Surrogate-model predictions

When P4/mbm YB4(001) on Pnma BaBr2(100) is calculated with ML-r2SCAN+rVV10 (remark: this method failed a lab check: work of separation), the work of separation is 0.78 J/m².

We ran ML-r2SCAN+rVV10 on Pa-3 PdAs2(110) on Imma NiFe2O4(100) [spinel (110)] (remark: this method failed a lab check: work of separation) and found that its work of separation is 1.44 J/m².

When a cubic TiRe(111)/rhombohedral NaLuS₂(101̄4) stack is calculated with ML-r2SCAN+rVV10 (remark: this method failed a lab check: work of separation), the work of separation is 1.65 J/m².

When an orthorhombic Mo₂C(010)/monoclinic HfS₃(001) stack is calculated with ML-r2SCAN+rVV10 (remark: this method failed a lab check: work of separation), the work of separation is 2.02 J/m².

We ran ML-r2SCAN+rVV10 on a rhombohedral Al₆Ge₅(101̄1)/orthorhombic ScAlN₂(100) [wurtzite (11-20)] stack and found that its work of separation is 2.12 J/m².

When a rhombohedral Y₂C(0001)/tetragonal Zr₂Ni(101) stack is calculated with ML-r2SCAN+rVV10, the work of separation is 2.31 J/m².

When Pm-3m UO3(100) on F-43m NbFeSb(110) is calculated with ML-r2SCAN+rVV10, the work of separation is 1.91 J/m².

We ran ML-r2SCAN+rVV10 on an orthorhombic Mo₂C(010)/trigonal Ta₂C(101̄0) stack and found that its work of separation is 5.53 J/m².

We ran ML-r2SCAN+rVV10 on Pm-3m VRh3(111) on P63/mmc Ti3SiC2(0001) and found that its work of separation is 5.16 J/m².

We ran ML-r2SCAN+rVV10 on an orthorhombic TaB(001)/cubic TiW(110) [bcc (110)] stack and found that its work of separation is 5.36 J/m².

When an orthorhombic NiSi(001)/rhombohedral RbHoO₂(101̄4) stack is calculated with ML-r2SCAN+rVV10 (remark: this method failed a lab check: work of separation), the work of separation is 1.4 J/m².

We ran ML-r2SCAN+rVV10 on TiSi(001) covered by W(110) (remark: this method has passed no lab check, and failed one on pairs that react) and found that its work of separation is 3.98 J/m².

We ran ML-r2SCAN+rVV10 on a cubic ThSe(100)/orthorhombic BaTiO₃(010) stack (remark: this method failed a lab check: work of separation) and found that its work of separation is 1.52 J/m².

When Fm-3m Cs2PbCl6(111) on P-6m2 GaSe(0001) is calculated with ML-r2SCAN+rVV10, the work of separation is 0.24 J/m².

When N-terminated Ta₂N(112̄1) covered by Pt(001) is calculated with ML-r2SCAN+rVV10 (remark: this method has passed no lab check, and failed one on pairs that react), the work of separation is 3.3 J/m².

We ran ML-r2SCAN+rVV10 on Re(0001) on Ta2Si(101) (CuAl2 structure) (remark: this method has passed no lab check, and failed one on pairs that react) and found that its work of separation is 4.94 J/m².

When a trigonal Tm₂O₂S(0001)/orthorhombic InGaN₂(010) [wurtzite (10-10)] stack is calculated with ML-r2SCAN+rVV10, the work of separation is 1.68 J/m².

When a rhombohedral PtCoO₂(0001)/rhombohedral Ni₃S₂(101̄1) stack is calculated with ML-r2SCAN+rVV10, the work of separation is 3.69 J/m².

We ran ML-r2SCAN+rVV10 on a tetragonal BiOF(001)/trigonal ZrS₂(0001) stack and found that its work of separation is 0.29 J/m².

We ran ML-r2SCAN+rVV10 on a rhombohedral NiS(112̄0)/cubic ZrB₁₂(110) stack and found that its work of separation is 2.34 J/m².

We ran ML-r2SCAN+rVV10 on an orthorhombic HfSi(001)/orthorhombic Ti₂Se(100) stack and found that its work of separation is 2.77 J/m².

When a rhombohedral Ni₃Se₂(011̄2)/cubic HfB₁₂(110) stack is calculated with ML-r2SCAN+rVV10, the work of separation is 2.38 J/m².

We ran ML-r2SCAN+rVV10 on a tetragonal Gd₂BiO₂(001)/orthorhombic CaAg(010) stack and found that its work of separation is 2 J/m².

We ran ML-r2SCAN+rVV10 on a hexagonal HfB₂(0001)/cubic GaAs(110) stack (remark: this method failed a lab check: work of separation) and found that its work of separation is 3 J/m².

When an orthorhombic SrSn(010)/trigonal MgBr₂(0001) stack is calculated with ML-r2SCAN+rVV10 (remark: this method failed a lab check: work of separation), the work of separation is 0.36 J/m².

When Pm-3m AuZn(110) on R-3m Sb(0001) is calculated with ML-r2SCAN+rVV10, the work of separation is 0.76 J/m².

We ran ML-r2SCAN+rVV10 on Im-3m Fe(100) on Pnma Pd3B(010) and found that its work of separation is 3.28 J/m².

When Ti(0001) on Hf-ended SrHfO3(101) (orthorhombic perovskite structure) is calculated with ML-r2SCAN+rVV10 (remark: this method failed a lab check: a work of adhesion's change between two substrates), the work of separation is 2.19 J/m².

When a cubic Mo₃Ge(100)/orthorhombic W₂C(111) stack is calculated with ML-r2SCAN+rVV10, the work of separation is 4.97 J/m².

When B-terminated TaB₂(0001) covered by Sr(001) is calculated with ML-r2SCAN+rVV10 (remark: this method has passed no lab check, and failed one on pairs that react), the work of separation is 2.36 J/m².

When a W(110) (Im3̄m)/orthorhombic CrB₄(100) stack is calculated with ML-r2SCAN+rVV10, the work of separation is 5.86 J/m².

We ran ML-r2SCAN+rVV10 on Pca21 PtGeSe(010) on Cmc21 Sr2Nb2O7(010) and found that its work of separation is 0.31 J/m².